Surrogate-model predictions

ML-r2SCAN+rVV10 run on SrSn2As2(0001) on Cr2AlC(0001) finished: ideal work of separation = 1.87 J/m2
ML-r2SCAN+rVV10 run on Y2SiO5(−111)/Pd(111) interface (remark: this method failed a lab check: a work of adhesion's change between two substrates) finished: ideal work of separation = 1.2 J/m2
ML-r2SCAN+rVV10 run on MoP(0001) on NbP(001) finished: ideal work of separation = 4.81 J/m2
ML-r2SCAN+rVV10 run on Sr2PdO3(001) on NaHoS2(0001) finished: ideal work of separation = 0.81 J/m2